Machine-learning estimates, not calculations

Cu3Au(111) on MgSiN2(100) (β-NaFeO2 structure)
functional: ML-r²SCAN+rVV10
remark: this method failed its lab check
interface separation energy: 1.72 J m-2

orthorhombic Y3Ge5(010)/cubic Ti3InN(100) stack
functional: ML-r²SCAN+rVV10
work of separation per unit area: 2.16 J m-2

hexagonal Mg(10-11)/tetragonal WSi2(001) stack
functional: ML-r²SCAN+rVV10
work of separation per unit area: 2.13 J m-2

Fm-3m Cu(100) on R-3m Bi2Te2Se(0001)
functional: ML-r²SCAN+rVV10
remark: this method failed a lab check: work of separation
work of separation per unit area: 1.05 J m-2

Immm CsS(011) on R-3c Al6Ge5(10-11)
functional: ML-r²SCAN+rVV10
work of separation per unit area: 0.52 J m-2

Pm-3m LaPd3(100) on Cmcm HfSi2(010)
functional: ML-r²SCAN+rVV10
work of separation per unit area: 4.08 J m-2

orthorhombic SrSnO3(010)/hexagonal WSe2(0001) stack
functional: ML-r²SCAN+rVV10
work of separation per unit area: 0.48 J m-2

cubic CuAu3(111)/cubic ScAl3(110) stack
functional: ML-r²SCAN+rVV10
work of separation per unit area: 3.03 J m-2